# ML estimates for real and hypothetical materials

ML-r2SCAN+rVV10 predicts that tetragonal KAlF4(102) on top of orthorhombic Rb2PtS2(013) (remark: this method failed a lab check) has an ideal work of separation (W_sep) of 0.53 J/m².